ML-r2SCAN meta-GGA predicts that hexagonal Ca₃C₃Se [P6̄m2, #187] has a vibrational free energy (50 K) of 65.5 meV/atom.
ML-r2SCAN meta-GGA gives MgPbSe2 [R-3m] a vibrational free energy (50 K) of 19.9 meV/atom.
ML-r2SCAN meta-GGA predicts that trigonal RhSi₂O(AsO₄)₃ [P321, #150] has a vibrational free energy (50 K) of 88.2 meV/atom.
ML-r2SCAN meta-GGA predicts that Na4CdAlSi4O12Cl [I-4] has a vibrational free energy (50 K) of 80.3 meV/atom.
ML-r2SCAN meta-GGA gives hexagonal Ca₄OF₆ [P6₃mc, #186] a vibrational free energy (50 K) of 48.6 meV/atom.
ML-r2SCAN meta-GGA predicts that monoclinic zirconium nickel phosphide Zr₂Ni₂P₃ [C2/m, #12] has a vibrational free energy (50 K) of 43.5 meV/atom.
ML-r2SCAN meta-GGA predicts that YScF6 [Fm-3m] has a vibrational free energy (50 K) of 46.4 meV/atom.
ML-r2SCAN meta-GGA predicts that orthorhombic ThAsH [Pnma, #62] has a vibrational free energy (50 K) of 72.9 meV/atom.
ML-r2SCAN meta-GGA predicts that hexagonal intermetallic YbMg₃ [P6₃/mmc, #194] has a vibrational free energy (50 K) of 26.8 meV/atom.
ML-r2SCAN meta-GGA predicts that orthorhombic intermetallic FeNi₆Al₅ [Cmmm, #65] has a vibrational free energy (50 K) of 43.6 meV/atom.
ML-r2SCAN meta-GGA gives triclinic Be₄Zn₂GaBN₆ [P1̄, #2] a vibrational free energy (50 K) of 100.8 meV/atom.
ML-r2SCAN meta-GGA predicts that monoclinic NaBi(SeO₄)₂ [C2/m, #12] has a vibrational free energy (50 K) of 66.6 meV/atom.
ML-r2SCAN meta-GGA gives triclinic TlGaSb₂O₈ [P1, #1] a vibrational free energy (50 K) of 69.1 meV/atom.
ML-r2SCAN meta-GGA gives orthorhombic Mg₂ZnSeTe₂ [Cmc2₁, #36] a vibrational free energy (50 K) of 27.9 meV/atom.
ML-r2SCAN meta-GGA gives CsBF4 [Pnnm] a vibrational free energy (50 K) of 69.8 meV/atom.
ML-r2SCAN+U predicts that tetragonal calcium magnesium tantalum oxide CaMg₆TaO₈ [P4/mmm, #123] has a vibrational free energy (50 K) of 66.0 meV/atom.